Surrogate-model predictions for possibly hypothetical materials (not simulated directly).

cubic cesium chloride (CsCl) in No. 225 was studied in ML-r2SCAN+rVV10, quasi-harmonic to first order, where its direction-averaged linear expansion coefficient αL(300 K) computed with the r2SCAN functional equals 29.6 ppm/K.
Within ML-r2SCAN, quasi-harmonic to first order, NaF in Fm-3m is found to have a direction-averaged linear expansion coefficient αL(300 K) computed with the r2SCAN functional of 30.0 ppm/K.
rhombohedral Ni4Ga5Zn5La2 in No. 155 was studied in ML-r2SCAN, quasi-harmonic to first order, where its direction-averaged linear expansion coefficient αL(300 K) computed with the r2SCAN functional equals 14.3 ppm/K.
Within ML-r2SCAN, quasi-harmonic to first order, PuO2(SO4) in C2/m is found to have a direction-averaged linear expansion coefficient αL(300 K) computed with the r2SCAN functional of 17.4 ppm/K.
orthorhombic AuPb3InZn5O10 in No. 62 was studied in ML-r2SCAN, quasi-harmonic to first order, where its direction-averaged linear expansion coefficient αL(300 K) computed with the r2SCAN functional equals 6.1 ppm/K.
Cs4FeTe3S in P-1 was studied in ML-r2SCAN, quasi-harmonic to first order, where its direction-averaged linear expansion coefficient αL(300 K) computed with the r2SCAN functional equals 28.5 ppm/K.
Within ML-r2SCAN+rVV10, quasi-harmonic to first order, TaMg3 in Pm-3m is found to have a direction-averaged linear expansion coefficient αL(300 K) computed with the r2SCAN functional of 12.5 ppm/K.
triclinic ZrMgNa2S4 in No. 2 was studied in ML-r2SCAN, quasi-harmonic to first order, where its direction-averaged linear expansion coefficient αL(300 K) computed with the r2SCAN functional equals 21.2 ppm/K.
rhombohedral Pd12Ni6Y in No. 166 was studied in ML-r2SCAN, quasi-harmonic to first order, where its direction-averaged linear expansion coefficient αL(300 K) computed with the r2SCAN functional equals 12.5 ppm/K.
rhombohedral calcium zirconate (CaZrO3) in No. 161 was studied in ML-r2SCAN, quasi-harmonic to first order, where its direction-averaged linear expansion coefficient αL(300 K) computed with the r2SCAN functional equals 7.6 ppm/K.
LiEuTi2O6 in R3 was studied in ML-r2SCAN, quasi-harmonic to first order, where its direction-averaged linear expansion coefficient αL(300 K) computed with the r2SCAN functional equals 9.7 ppm/K.
monoclinic ordered Ga0.2Al0.8N in No. 4 was studied in ML-r2SCAN, quasi-harmonic to first order, where its direction-averaged linear expansion coefficient αL(300 K) computed with the r2SCAN functional equals 3.2 ppm/K.
tetragonal Pt9Ni3Re2V2 in No. 115 was studied in ML-r2SCAN, quasi-harmonic to first order, where its direction-averaged linear expansion coefficient αL(300 K) computed with the r2SCAN functional equals 8.6 ppm/K.
orthorhombic Au4CuTi4Ce in No. 59 was studied in ML-r2SCAN, quasi-harmonic to first order, where its direction-averaged linear expansion coefficient αL(300 K) computed with the r2SCAN functional equals 11.1 ppm/K.
Within ML-r2SCAN meta-GGA, orthorhombic GaCd2AgTe4 in No. 31 is found to have an average linear thermal expansion coefficient at 300 K of 7.3 ppm/K.
monoclinic AgSr2LiB2S6 in No. 14 was studied in ML-r2SCAN, quasi-harmonic to first order, where its direction-averaged linear expansion coefficient αL(300 K) computed with the r2SCAN functional equals 20.2 ppm/K.